In0.5Al0.125Ga0.375As0.6875P0.3125/AlAs0.8125P0.1875 on GaAs(001) | ML-HSE06 with spin–orbit coupling (remark: this method failed a lab check) | electron barrier from the first layer into the second 0.13 eV
In0.75Al0.1875Ga0.0625As/InAlSb (18.75% In) interface, strained to In0.6875Ga0.3125As (001) | ML-HSE06 with spin–orbit coupling (remark: this method failed a lab check) | electron barrier from the first layer into the second 0.87 eV
Al0.1875Ga0.8125As0.0625Sb0.9375/In0.3125Al0.3125Ga0.375Sb interface, strained to InP (001) | ML-HSE06 with spin–orbit coupling (remark: this method failed a lab check) | electron barrier from the first layer into the second -0.09 eV
Al0.375Ga0.625P0.5Sb0.5/In0.0625Ga0.9375As on InP(001) | ML-HSE06 with spin–orbit coupling (remark: this method failed a lab check) | electron barrier from the first layer into the second -0.62 eV
GaAs0.4375P0.5625/InAs0.1875P0.8125 on GaSb(110) | ML-HSE06 with spin–orbit coupling (remark: this method failed a lab check) | electron barrier from the first layer into the second 0.13 eV
InGaAs (56.25% In)/In0.625Al0.375As0.6875Sb0.3125 interface, strained to InP (001) | ML-HSE06 with spin–orbit coupling (remark: this method failed a lab check) | electron barrier from the first layer into the second 0.48 eV
InAlAs (75% In)/In0.0625Al0.9375As0.125Sb0.875 interface, strained to GaSb (001) | ML-HSE06 with spin–orbit coupling (remark: this method failed a lab check) | electron barrier from the first layer into the second 1.08 eV
InP/AlAsSb (43.75% Sb) interface, strained to GaSb (001) | ML-HSE06 with spin–orbit coupling (remark: this method failed a lab check) | electron barrier from the first layer into the second 0.57 eV
InAsP (50% P)/InAlP (81.25% In) interface, strained to Zn0.375Cd0.625Se (001) | ML-HSE06 with spin–orbit coupling (remark: this method failed a lab check) | electron barrier from the first layer into the second 0.48 eV
InGaAs (18.75% In)/GaAsSb (75% Sb) interface, strained to InP (001) | ML-HSE06 with spin–orbit coupling (remark: this method failed a lab check) | electron barrier from the first layer into the second 0.54 eV
In0.3125Ga0.6875As0.75Sb0.25/InAlAs (81.25% In) interface, strained to InAs (001) | ML-HSE06 with spin–orbit coupling (remark: this method failed a lab check) | electron barrier from the first layer into the second 0.06 eV
InAlN (25% In)/InGaN (6.25% In) interface, strained to Al0.5Ga0.5N (10−10) | ML-HSE06 with spin–orbit coupling (remark: this method failed a lab check) | electron barrier from the first layer into the second -0.16 eV
ZnSSe (75% Se)/InAlP (31.25% In) interface, strained to Al0.5625Ga0.4375As (001) | ML-HSE06 with spin–orbit coupling (remark: this method failed a lab check) | electron barrier from the first layer into the second -0.04 eV
Ge/Cd0.875Mg0.125S0.8125Te0.1875 interface, strained to Ge (110) | ML-HSE06 with spin–orbit coupling (remark: this method failed a lab check) | electron barrier from the first layer into the second -0.32 eV
SiSn (6.25% Sn)/SiGe (40.625% Ge) interface, strained to Si (001) | ML-HSE06 with spin–orbit coupling (remark: this method failed a lab check) | electron barrier from the first layer into the second 0.16 eV
In0.3125Ga0.6875As0.4375P0.5625/Al0.375Ga0.625As0.5P0.5 interface, strained to GaAs (001) | ML-HSE06 with spin–orbit coupling (remark: this method failed a lab check) | electron barrier from the first layer into the second 0.15 eV
InAlP (81.25% In)/InAlAs (43.75% In) interface, strained to InP (001) | ML-HSE06 with spin–orbit coupling (remark: this method failed a lab check) | electron barrier from the first layer into the second 0.06 eV
Si0.125Ge0.875/In0.5625Al0.4375P on Si0.40625Ge0.59375(110) | ML-HSE06 with spin–orbit coupling (remark: this method failed a lab check) | electron barrier from the first layer into the second -0.01 eV
GaAsP (50% P)/AlGaP (50% Al) interface, strained to GaAs (001) | ML-HSE06 with spin–orbit coupling (remark: this method failed a lab check) | electron barrier from the first layer into the second -0.37 eV
InAsSb (31.25% Sb)/AlAsSb (50% Sb) interface, strained to In0.375Al0.625As (001) | ML-HSE06 with spin–orbit coupling (remark: this method failed a lab check) | electron barrier from the first layer into the second 0.87 eV
ZnCdTe (6.25% Zn)/HgMgTe (25% Hg) interface, strained to InAs (001) | ML-HSE06 with spin–orbit coupling (remark: this method failed a lab check) | electron barrier from the first layer into the second 0.22 eV
In0.6875Al0.125Ga0.1875As0.875Sb0.125/InAsSb (25% Sb) interface, strained to In0.25Al0.75Sb (001) | ML-HSE06 with spin–orbit coupling (remark: this method failed a lab check) | electron barrier from the first layer into the second -0.08 eV
Al0.3125Ga0.6875As0.25Sb0.75/HgMgSe (6.25% Hg) interface, strained to InP (001) | ML-HSE06 with spin–orbit coupling (remark: this method failed a lab check) | electron barrier from the first layer into the second -0.24 eV
InAlN (31.25% In)/InAlN (12.5% In) interface, strained to Al0.375Ga0.625N (0001) | ML-HSE06 with spin–orbit coupling (remark: this method failed a lab check) | electron barrier from the first layer into the second 0.89 eV
InP/In0.375Al0.625As0.6875Sb0.3125 interface, strained to InSb (001) | ML-HSE06 with spin–orbit coupling (remark: this method failed a lab check) | electron barrier from the first layer into the second 0.43 eV
InAlSb (18.75% In)/In0.5625Al0.4375As0.5625Sb0.4375 interface, strained to GaSb (001) | ML-HSE06 with spin–orbit coupling (remark: this method failed a lab check) | electron barrier from the first layer into the second -0.64 eV
InGaAs (50% In)/GaAsSb (62.5% Sb) interface, strained to GaAs (001) | ML-HSE06 with spin–orbit coupling (remark: this method failed a lab check) | electron barrier from the first layer into the second 0.54 eV
InAsP (62.5% P)/Al0.0625Ga0.9375As0.8125P0.1875 interface, strained to InP (001) | ML-HSE06 with spin–orbit coupling (remark: this method failed a lab check) | electron barrier from the first layer into the second 0.21 eV
InGaAs (37.5% In)/GaAsSb (37.5% Sb) interface, strained to In0.9375Ga0.0625P (001) | ML-HSE06 with spin–orbit coupling (remark: this method failed a lab check) | electron barrier from the first layer into the second 0.35 eV
SiGe (6.25% Ge)/SiGe (25% Ge) interface, strained to AlP0.6875Sb0.3125 (001) | ML-HSE06 with spin–orbit coupling (remark: this method failed a lab check) | electron barrier from the first layer into the second 0.15 eV
GaAs0.875Sb0.125/Zn0.25Cd0.375Mg0.375S on Si0.25Ge0.75(001) | ML-HSE06 with spin–orbit coupling (remark: this method failed a lab check) | electron barrier from the first layer into the second -0.03 eV
Zn0.875Cd0.125S0.3125Se0.6875/Al0.5625Ga0.4375As on GaAs(001) | ML-HSE06 with spin–orbit coupling (remark: this method failed a lab check) | electron barrier from the first layer into the second 0.45 eV